TcMg4Ga8 (space group I4/mmm) was studied in ML-r2SCAN (remark: without LO-TO splitting), where its highest zone-center phonon frequency equals 289 cm⁻¹.
Within ML-r2SCAN, Zn8(NH2)8ClF7 (space group P1) (remark: without LO-TO splitting) is found to have a highest zone-center phonon frequency of 3692 cm⁻¹.
KScTe2 (space group R-3m) was studied in ML-r2SCAN+rVV10 (remark: without LO-TO splitting), where its highest zone-center phonon frequency equals 234 cm⁻¹.
beta-lead tellurite was studied in ML-r2SCAN (remark: without LO-TO splitting), where its highest zone-center phonon frequency equals 735 cm⁻¹.
Within ML-r2SCAN+U, MnFeF4 (space group Pnc2) (remark: without LO-TO splitting) is found to have a highest zone-center phonon frequency of 491 cm⁻¹.
Cs2Pt4O9 (space group P212121) was studied in ML-r2SCAN0 (remark: without LO-TO splitting), where its highest zone-center phonon frequency equals 751 cm⁻¹.
Within ML-r2SCANh, Li2ZnHfO4 (space group Pmn21) (remark: without LO-TO splitting) is found to have a highest zone-center phonon frequency of 726 cm⁻¹.
Cs2Li3HgCl7 (space group P2/c) was studied in ML-r2SCAN+rVV10 (remark: without LO-TO splitting), where its highest zone-center phonon frequency equals 395 cm⁻¹.
Sr2Sn3Se8 (space group C2/m) was studied in ML-r2SCANh (remark: without LO-TO splitting), where its highest zone-center phonon frequency equals 234 cm⁻¹.
Within ML-r2SCAN+U, YTi3Fe8NiMoO24 (space group I41md) (remark: without LO-TO splitting) is found to have a highest zone-center phonon frequency of 802 cm⁻¹.
K2AgF4 (space group P21/c) was studied in ML-r2SCAN (remark: without LO-TO splitting), where its highest zone-center phonon frequency equals 441 cm⁻¹.
KTlO (space group C2/m) was studied in ML-r2SCAN (remark: without LO-TO splitting), where its highest zone-center phonon frequency equals 366 cm⁻¹.
Within ML-r2SCAN+U, NiAl2O4 (nickel aluminate) (space group Imma) (remark: without LO-TO splitting) is found to have a highest zone-center phonon frequency of 812 cm⁻¹.
Within ML-r2SCAN+rVV10, Ba2TeSe (space group P63/mmc) (remark: without LO-TO splitting) is found to have a highest zone-center phonon frequency of 140 cm⁻¹.
LiGe3AsTe5 (space group Cm) was studied in ML-r2SCAN (remark: without LO-TO splitting), where its highest zone-center phonon frequency equals 274 cm⁻¹.
Pd2HgAl (space group P4/mmm) was studied in ML-r2SCAN (remark: without LO-TO splitting), where its highest zone-center phonon frequency equals 277 cm⁻¹.
Ho10Ga3Te17Pb2Au6 (space group P4mm) was studied in ML-r2SCAN+rVV10 (remark: without LO-TO splitting), where its highest zone-center phonon frequency equals 192 cm⁻¹.
Within ML-r2SCAN, Al2ZnGaIr4 (space group P-31m) (remark: without LO-TO splitting) is found to have a highest zone-center phonon frequency of 327 cm⁻¹.
Bi2FeTiO6 (space group P1) was studied in ML-r2SCAN+U (remark: without LO-TO splitting), where its highest zone-center phonon frequency equals 687 cm⁻¹.
Cs2SnTe3 (space group Imm2) was studied in ML-r2SCAN+rVV10 (remark: without LO-TO splitting), where its highest zone-center phonon frequency equals 196 cm⁻¹.
Within ML-r2SCAN, Ba2Ac4MgH18 (space group P1) (remark: without LO-TO splitting) is found to have a highest zone-center phonon frequency of 1320 cm⁻¹.
Within ML-r2SCAN, La3SbO3 (space group C2/m) (remark: without LO-TO splitting) is found to have a highest zone-center phonon frequency of 466 cm⁻¹.
LiYCl4 (space group I41/a) was studied in ML-r2SCAN (remark: without LO-TO splitting), where its highest zone-center phonon frequency equals 339 cm⁻¹.
Within ML-r2SCAN, Rb3PH5 (space group P4/mbm) (remark: without LO-TO splitting) is found to have a highest zone-center phonon frequency of 2325 cm⁻¹.